formula, space group, theory, interband contribution to ε2 at 1 eV
orthorhombic Hf₃Pt₁₁, Immm, ML-r²SCAN, 33.7
tetragonal Sc₃RuIn₂, P4/mmm, ML-r²SCAN, 24.9
ScGaRhAl, F-43m, ML-r²SCAN, 20.3
Ca4Cu2Bi3, P-3m1, ML-r²SCAN, 5.52
cubic Pt₃Al₈Ga, Pm-3m, ML-r²SCAN, 22.5
Ba5ScGe6, Immm, ML-r²SCAN, 15.0
SrBaCuGeSi2, Fmmm, ML-r²SCAN, 13.4
MnPd8Bi2, Immm, ML-r²SCAN, 44.1
Y2MgZn5, Cmcm, ML-r²SCAN, 43.5
tetragonal SrAuGe, P4/nmm, ML-r²SCAN, 13.5
monoclinic PmY₉Pt₁₅Se₄, C2/m, ML-r2SCAN+rVV10, 26.4
CaLa2P6Os2Pd16, I4/mmm, ML-r²SCAN, 32.3
BaInPt4, F-43m, ML-r²SCAN, 33.4
hexagonal LaY₁₅Ge₂B₃Ir, P-6m2, ML-r²SCAN, 31.6
trigonal Sn₂Au₇, P-31m, ML-r²SCAN, 52.7
orthorhombic Zr₃RhCu₂, Cmmm, ML-r²SCAN, 42.2
tetragonal La₂Ir₅P₂, P4/mmm, ML-r²SCAN, 35.7
monoclinic ordered Mg₀.₅Zn₀.₅CuSn₆Au₆, C2/m, ML-r²SCAN, 53.7
hexagonal ordered MgAl₀.₂₅Ga₀.₇₅NiAu, P-6m2, ML-r²SCAN, 25.8
orthorhombic Ag₂SbSe₃, Cmc2₁, ML-r2SCAN+rVV10, 6.1
tetragonal AlNiPt₂, I4/mmm, ML-r²SCAN, 30.5
trigonal DyAu₃Sn, P-3m1, ML-r²SCAN, 53.5
orthorhombic Ir₃Si, Cmcm, ML-r²SCAN, 41.6
Ca2PdGe4, C2/m, ML-r²SCAN, 25.6
ZrAgGa, P-62m, ML-r²SCAN, 35.5
Y2Au3In, Fmmm, ML-r²SCAN, 27.6
tetragonal V₂Ir₃, P4/nmm, ML-r²SCAN, 44.8
tetragonal erbium monosulfide, P4/nbm, ML-r²SCAN, 2.88
tetragonal Np₃P₂Te, P-4m2, ML-r2SCAN+rVV10, 13.4
monoclinic Zr₆OCl₅, C2/m, ML-r²SCAN, 10.9
tetragonal BaWFeP₂, I-4m2, ML-r²SCAN, 17.3
tetragonal Ta₈Nb₂Fe₂Co₃Sn₆, I-4m2, ML-r²SCAN, 24.6